Machine-learning estimates, not calculations

hexagonal Ti2AlC(0001)/scheelite-type CaZnF4(101) junction; estimated r2SCAN+rVV10 (remark: this method failed a lab check: work of separation); work of separation (WoS): 2.9 J/m^2
Fm-3m ZrN(100) on Fm-3m HoN(100); estimated r2SCAN+rVV10 (remark: this method failed a lab check: work of separation); work of separation (WoS): 1.5 J/m^2
AlB2-type YSi2(11-20)/cubic LaSn3(111) junction; estimated r2SCAN+rVV10; work of separation (WoS): 1.3 J/m^2
orthorhombic Ag2SeO4(011)/cubic RbAu(100) junction; estimated r2SCAN+rVV10; work of separation (WoS): 0.8 J/m^2